Properties predicted by machine learning:

In0.0625Al0.625Ga0.3125P/Zn0.1875Cd0.8125S on GaAs(001); ML-HSE06 with spin–orbit coupling (remark: this method failed a lab check); VBO (In₀.₀₆₂₅Al₀.₆₂₅Ga₀.₃₁₂₅P − Zn₀.₁₈₇₅Cd₀.₈₁₂₅S): 0.81 eV
RbPuF5 (P-1); ML-r2SCAN+U and HSE06; total (electronic + ionic) dielectric constant: 7.2
Te₇₈Sn₁₃Si₉ glass; ML-DFT (r2SCAN) (remark: a learned potential made the glass); ε(0): 32.6
HfO₁.₂₂N₀.₅₂ in contact with Si; ML-r2SCAN with hybrid band edges (remark: a learned potential made the glass; this method failed a lab check); electron tunneling barrier: 1.00 eV